Estimated by a model fitted to DFT

estimated HSE06 predicts that the Fe_Al-Ga_O complex in corundum (Al2O3) has a complex binding energy, Fe_Al(0) + Ga_O(0) → Fe_Al–Ga_O(0) of 1.83 eV.